{"formula": "monoclinic Cu2GeS3 (010) on top of cubic MgAl2O4 (111)", "xc": "ML-r²SCAN+rVV10 with HSE06 band edges", "valence offset (film less substrate) [eV]": 2.35}
{"formula": "Fe (110) bonded to LaScO3 (001)", "xc": "ML-r²SCAN+rVV10 with HSE06 band edges", "electron barrier [eV]": 1.89}
{"formula": "amorphous As69W24Lu7 oxide", "xc": "ML-r²SCAN+rVV10", "remark": "a learned potential made the glass", "formation energy [eV/atom]": -1.85}
{"formula": "Y8Mg2In", "sg": "C2/m", "xc": "ML-DFT-PBEsol", "resistivity at 300 K [μΩ cm]": 139}
{"formula": "Al0.25Ga0.75As0.5625Sb0.4375/In0.625Al0.375As0.3125P0.6875 on Zn0.375Cd0.625S(001)", "xc": "ML-HSE06+SOC", "remark": "this method failed a lab check", "hole barrier from the first layer into the second [eV]": 0.86}
{"formula": "InGaSe2", "sg": "No. 122", "case": "oxygen atom occupying a selenium lattice site (OSe), in the growth that favours it most", "xc": "ML-r²SCAN with HSE06 band edges", "remark": "further charges may be stable", "formation energy with Fermi level in mid gap [eV]": 0.93}
{"formula": "tetragonal AgGaS2 (110)/monoclinic Hf2Te (100) stack", "xc": "ML-r²SCAN+rVV10", "remark": "this method failed a lab check", "work of separation [J/m²]": 1.45}
{"formula": "P-3m1 CaMg2As2(0001) on P42/nmc HfO2(001)", "xc": "ML-r²SCAN+rVV10 with HSE06 band edges", "valence offset (film less substrate) [eV]": 4.66}
{"formula": "Ba6Ta7Cu11O30", "sg": "No. 12", "xc": "ML-DFT-r2SCAN", "formation energy [eV per atom]": -2.37}
{"formula": "Y6AlFe17Ni4Pt4", "sg": "No. 166", "xc": "ML-DFT-r2SCAN", "estimated band gap [eV]": 0.00}
{"formula": "Fe2NiP", "sg": "I-4", "case": "P and Fe on each other's sites, charge: 0", "xc": "ML-DFT-r2SCAN", "energy to exchange two nearby atoms [eV]": 2.37}
{"formula": "FeGa4Pt7", "sg": "No. 2", "xc": "ML-DFT-r2SCAN", "plasma frequency [eV]": 3.56}
{"formula": "Cu (001) bonded to TiN (110)", "xc": "ML-r²SCAN+rVV10", "remark": "this method failed a lab check", "work of separation [J/m²]": 2.79}
{"formula": "Zn7Ga2Hg7S17", "sg": "No. 2", "xc": "ML-DFT-HSE06", "electronic permittivity": 6.10}
{"formula": "RbBO2", "sg": "No. 167", "xc": "ML-DFT-r2SCAN", "static dielectric constant": 5.78}
{"formula": "P-3m1 Nd2O3(0001) on Fm-3m Cs2ZrCl6(110)", "xc": "ML-r²SCAN+rVV10", "remark": "this method failed a lab check", "work of separation [J/m²]": 0.33}
{"formula": "Sb2SeO2", "sg": "R-3m", "case": "(0001) surface", "xc": "ML-r²SCAN+rVV10", "surface energy [J/m²]": 0.16}
{"formula": "Zn (0001) bonded to LiAlO2 (100)", "xc": "ML-r²SCAN+rVV10 with HSE06 band edges", "electron barrier [eV]": 2.31}
{"formula": "monolayer HfSe2 on HfTe2", "xc": "ML-r²SCAN+rVV10", "unrelaxed work of separation [J/m²]": 0.23}
{"formula": "Pnma NiGe(101) on I4/mmm Tb2O2Te(103)", "xc": "ML-r²SCAN+rVV10 with HSE06 band edges", "remark": "this method failed a lab check; 4f levels left out", "electron barrier [eV]": 0.78}
{"formula": "La2MnZn2", "sg": "No. 12", "xc": "ML-DFT-r2SCAN", "estimated band gap [eV]": 0.00}
{"formula": "HfCo in contact with CdS (0001)", "xc": "ML-DFT-r2SCAN", "interface energy [J/m²]": -0.35}
{"formula": "MnNi3Al4", "sg": "No. 166", "case": "(0001) surface", "xc": "ML-DFT-r2SCAN", "work function [eV]": 3.77}
{"formula": "Li3NaTa2Nb2O12", "sg": "No. 201", "xc": "ML-DFT-HSE06", "formation energy [eV per atom]": -2.67}
{"formula": "amorphous Al0.59B0.41OxNy (N/(N+O) = 0.12)", "xc": "ML-r²SCAN with HSE06's shift", "remark": "a learned potential made the glass; this method failed a lab check", "estimated Tauc gap [eV]": 5.86}
{"formula": "Y2MgSnO6", "sg": "No. 14", "case": "oxygen interstitial (O_i)", "xc": "ML-r²SCAN with HSE06 band edges", "remark": "further charges may be stable", "transition level above valence band (+1/0) [eV]": 0.97}
{"formula": "Sb on amorphous Al2O3", "xc": "ML-DFT-r2SCAN", "remark": "a learned potential made the glass", "unrelaxed work of separation [J/m²]": 0.23}
{"formula": "Mg4NbGa3As2", "sg": "No. 162", "xc": "ML-r²SCAN+rVV10", "estimated band gap [eV]": 0.00}
{"formula": "amorphous Sn0.68Ga0.21W0.11O2.005", "xc": "ML-r²SCAN with HSE06's shift", "remark": "a learned potential made the glass; this method failed a lab check", "estimated Tauc gap [eV]": 3.02}
{"formula": "InP/In0.6875Al0.3125As0.625P0.375 interface, coherently strained to (001)-oriented Ge", "xc": "ML-HSE06+SOC", "remark": "this method failed a lab check", "hole barrier from the first layer into the second [eV]": -0.17}
{"formula": "RbThTe2F", "sg": "P21/m", "case": "Rb migration by the vacancy mechanism, charge: 1, path: the easiest", "xc": "ML-r²SCAN+rVV10 on a learned potential's paths", "migration barrier [eV]": 0.82}
{"formula": "amorphous Si0.57Zr0.2Ti0.15B0.08O1.96", "xc": "ML-r²SCAN+rVV10", "remark": "a learned potential made the glass", "formation energy [eV/atom]": -3.10}